Surrogate-model predictions

Pna21 CdP2(110) on P2/c GdTaO4(001) | ML-predicted r2SCAN+rVV10 | work of separation: 0.7 J/m²
P6/mmm YCu5(0001) on Pm-3m ZrRh3(111) | ML-predicted r2SCAN+rVV10 | work of separation: 4.3 J/m²
P6/mmm HfB2(10-11) on P42/nmc ZrO2(100) | ML-predicted r2SCAN+rVV10 (remark: this method failed a lab check: work of separation) | work of separation: 1.98 J/m²
Si (100) [Fd-3m] with a CoGa3 (100) [P4_2/mnm] overlayer | ML-predicted r2SCAN+rVV10 (remark: this method failed a lab check: work of separation) | work of separation: 2.36 J/m²